{"formula": "LaAuRuO₄", "sg": "Pmc2₁", "xc": "ML-HSE06", "ε_inf": 6.9}
{"formula": "Y₂TiO₅", "sg": "Pnma", "xc": "ML-HSE06", "ε_inf": 3.9}
{"formula": "Sr₂VCrO₆", "sg": "Fm3̄m", "xc": "ML-HSE06", "ε_inf": 6.2}
{"formula": "FeRuF₆", "sg": "R3̄", "xc": "ML-r2SCAN+U and HSE06", "ε_inf": 2.9}
{"formula": "Mg₃Al₂As₄", "sg": "Pnma", "xc": "ML-HSEsol", "ε_inf": 10}
{"formula": "BiIn2SbS6", "sg": "Cm", "xc": "ML-r2SCAN", "r2SCAN high-frequency relative permittivity": 9}
{"formula": "RaFeSbSe₅", "sg": "C2/c", "xc": "ML-HSE06", "ε_inf": 10}
{"formula": "In₅As₂PSe₃", "sg": "Pmm2", "xc": "ML-r2SCAN", "ε_inf": 9}
{"formula": "Sc₄V₅AgP₂O₂₄", "sg": "P1", "xc": "ML-r2SCAN", "r2SCAN high-frequency relative permittivity": 4.0}
{"formula": "BiHfF7", "sg": "P21", "xc": "ML-HSE06", "ε_inf": 2.4}
{"formula": "Ac₃As₃P₆O₂₆", "sg": "P1", "xc": "ML-r2SCAN", "r2SCAN high-frequency relative permittivity": 2.8}
{"formula": "Rb2Tb4SbTe2AsSe2", "sg": "R3m", "xc": "ML-r2SCAN", "r2SCAN high-frequency relative permittivity": 7.6}
{"formula": "HgNi₃O₄", "sg": "P6₃/mmc", "xc": "ML-r2SCAN+U and HSE06", "ε_inf": 6.0}
{"formula": "Rb₂Sn₄PoCl₈", "sg": "I4/m", "xc": "ML-HSEsol", "ε_inf": 4.1}
{"formula": "Co5TcB6As2O21", "sg": "P-1", "xc": "ML-HSE06", "ε_inf": 3.8}
{"formula": "MgFe(CO₃)₂", "sg": "P1̄", "xc": "ML-r2SCAN+U and HSE06", "ε_inf": 2.9}
{"formula": "PrB3O6", "sg": "C2", "xc": "ML-r2SCAN", "ε_inf": 3.0}
{"formula": "Na2Co2WO6", "sg": "P63mc", "xc": "ML-r2SCAN+U and HSE06", "ε_inf": 3.5}
{"formula": "Mg₂(SeO₃)F₂", "sg": "Pnma", "xc": "ML-HSE06", "ε_inf": 2.6}
{"formula": "Sc₂Ta₂AlVO₉", "sg": "P2₁/m", "xc": "ML-HSE06", "ε_inf": 5.7}
{"formula": "KPrCdZnS₄", "sg": "P3m1", "xc": "ML-HSE06", "ε_inf": 4.8}
{"formula": "Ba₄Co₆O₁₂S", "sg": "I4̄m2", "xc": "ML-r2SCAN", "ε_inf": 5.1}
{"formula": "C3H3F3N4", "sg": "P21/c", "xc": "ML-r2SCAN", "ε_inf": 2.4}
{"formula": "Fr3TlF6", "sg": "I4/mmm", "xc": "ML-HSE06", "ε_inf": 2.3}
{"formula": "ZnSrCa₂Sb₂O", "sg": "I4mm", "xc": "ML-r2SCAN and r2SCAN+rVV10", "ε_inf": 9}
{"formula": "YSi₃O", "sg": "P3̄m1", "xc": "ML-r2SCAN", "r2SCAN high-frequency relative permittivity": 9}
{"formula": "AgAl₁₁O₁₇", "sg": "Ama2", "xc": "ML-r2SCAN", "ε_inf": 2.8}
{"formula": "MgGeSe₂", "sg": "P3̄m1", "xc": "ML-r2SCAN", "r2SCAN high-frequency relative permittivity": 12}
{"formula": "LuSc₃AlIn₃N₈", "sg": "C2/c", "xc": "ML-r2SCAN", "r2SCAN high-frequency relative permittivity": 7.8}
{"formula": "La₂NdNO₃", "sg": "P1", "xc": "ML-r2SCAN", "ε_inf": 5.0}
{"formula": "Nd₈YCr₇O₂₄", "sg": "P1̄", "xc": "ML-r2SCAN+U and HSE06", "ε_inf": 4.7}
{"formula": "Tb(SO₄)(OH)", "sg": "P2₁/c", "xc": "ML-r2SCAN and r2SCAN+rVV10", "ε_inf": 3.0}